Q: What does ML-r2SCAN give for AlAu₃Pd₄ (Pn3̄m, cubic)?
A: The bulk modulus B is 169 GPa.

Q: What does ML-r2SCAN+rVV10 give for CH₃BrH₃C₄H₅O₆ (P1, triclinic)?
A: The me* is 7.2 m0.

Task: estimate the ML-r2SCAN result for amorphous SiO2/HfO2 with an oxide layer of 75% W and 25% Ba (remark: a learned potential made the glass; this method failed a lab check; the HfO2 is largely crystalline).
Answer: Vt shift -0.631 V

Q: What does ML-r2SCAN+rVV10 give for AlGaAs₂ (100) [zincblende (110)]/Ba₃As₁₄ (010) (remark: this method failed a lab check)?
A: The work per unit area to separate the interface into two free surfaces is 0.62 J/m2.

Q: What does an ML model of the study of adsorption in HSE06 (starting from r2SCAN's structures) give for a (1 1 4)-oriented P₂ScTi₃ surface (I4mm, tetragonal)?
A: The HSE06 adsorption energy of NH₃ is -1.54 eV.

Task: estimate the ML-r2SCAN with HSE06 band edges result for the silicon (001)–nickel interface, with S segregated at the interface (remark: this method failed a lab check).
Answer: Schottky barrier Φn 0.49 eV

Q: What does ML-r2SCAN+U give for Cl₄CuLi (C2, monoclinic)?
A: The me* is 2.40 m0.

Q: What does ML-HSEsol give for As₅In₃La₂ (C2, monoclinic)?
A: The static dielectric constant κ is 26.3.

Q: What does ML-r2SCAN+rVV10 give for BaMnRaSe₃ (Cmcm, orthorhombic)?
A: The formation enthalpy is -1.89 eV per atom.

Q: What does ML-r2SCAN with HSE06's shift give for amorphous Zr53Co31Al16 oxide (remark: a learned potential made the glass; this method failed a lab check)?
A: The estimated Eg (Tauc) is 4.34 eV.

Q: What does ML-r2SCAN with HSE06's shift give for amorphous 32.6Al₂O₃-31.1TiO₂-15.6Nb₂O₅-20.7GeO₂ (mol%) (remark: a learned potential made the glass; this method failed a lab check)?
A: The estimated Eg (Tauc) is 4.32 eV.

Q: What does ML-r2SCAN+rVV10 give for P-6m2 ZrTe(10-11) on P42/mnm TiO2(100) (remark: this method failed a lab check)?
A: The work per unit area to separate the interface into two free surfaces is 2.01 J/m2.

Q: What does ML-r2SCAN give for NbVW₂ (Pmma, orthorhombic)?
A: The bulk modulus B is 250 GPa.

Q: What does ML-r2SCAN give for amorphous SiO2/HfO2 with an oxide layer of 75% Sn and 25% B (remark: a learned potential made the glass; this method failed a lab check; the HfO2 is largely crystalline)?
A: The Vt shift is -0.041 V.

Task: estimate the ML-r2SCAN result for Co₆Ga₄Hf₉Rh₆Zn₅ (P4̄m2, tetragonal).
Answer: bulk modulus B 164 GPa

Q: What does ML-r2SCAN give for the interface between vanadium and silica (remark: a learned potential made the glass)?
A: The unrelaxed Wad is 2.70 J/m2.

Task: estimate the ML-r2SCAN with HSE06 band edges result for the zinc oxide (101̄0)–ErPt₂ interface (remark: this method failed a lab check; 4f levels left out).
Answer: Schottky barrier Φn -0.25 eV

Task: estimate the ML-r2SCAN result for amorphous SiO₂/HfO₂ with a mixed-oxide dipole layer (50% Dy, 50% Ra) (remark: a learned potential made the glass; this method failed a lab check; the HfO2 is largely crystalline).
Answer: Vt shift -0.767 V

Task: estimate the ML-r2SCAN+rVV10 result for Pd3PtSe8 (R-3).
Answer: formation enthalpy -0.31 eV per atom

Q: What does ML-r2SCAN with HSE06's shift give for amorphous Ge₄₂As₂₅Te₂₁Se₁₂ (remark: a learned potential made the glass; this method failed a lab check)?
A: The estimated Eg (Tauc) is 0.49 eV.

Q: What does ML-r2SCAN give for AuOs on amorphous SiO2 (remark: a learned potential made the glass; this method failed a lab check)?
A: The effective work function (EWF) is 4.58 eV.

Q: What does ML-r2SCAN+rVV10 with HSE06 band edges give for a vacancy on the S sublattice (V_S) in Al₂As₃S₃Si₂Sn (Pnna, orthorhombic) (remark: further charges may be stable)?
A: The trap level Et − Ev (0/-1) is 0.99 eV.

Q: What does ML-r2SCAN give for a (0001)-oriented CuRu surface (P6̄m2, hexagonal)?
A: The surface energy γ is 1.84 J/m2.

Task: estimate the ML-r2SCAN+rVV10 result for Cl₁₈F₁₂Ge₅Ir₂Pd₃ (R3m, rhombohedral).
Answer: mh 10.0 m0